Predictions of a model fitted to DFT (not first-principles results)

* LaCdSb2 (space group I4/mmm), (114) surface: ML-DFT (r2SCAN) γ_surf 0.66 J m-2
* Na2AlWO5F (space group Imma): ML-DFT (r2SCAN) estimated E_gap 3.88 eV
* CaSc2F8 (calcium scandium fluoride) (space group C2/m): ML-DFT (r2SCAN) isotope-pure κph at T = 300 K, averaged over directions (BTE, r2SCAN) 3.3 W/m·K
* I-42d ZnSiAs2(101)/F-43m InP(110): ML-r²SCAN+rVV10 (remark: this method failed a lab check) work of separation (WoS) 0.81 J m-2
* BeZnCu3O5 (space group C2): ML-r²SCAN+U and HSE06 static relative permittivity 9.4
* diamond-type C(111)/Rh(001) interface: ML-r²SCAN+rVV10 with HSE06 band edges n-type barrier height 4.04 eV
* Ca2(Se2O5)(SeO3) (space group P-1), Cl on O's site: ML-r²SCAN with HSE06 band edges (remark: further charges may be stable) (0/-) thermodynamic transition level above the valence band edge 2.91 eV
* P-62m Pd2Si(10-10)/Fm-3m MgO(100) Schottky contact: ML-r²SCAN+rVV10 with HSE06 band edges (remark: this method failed a lab check) n-type barrier height 3.37 eV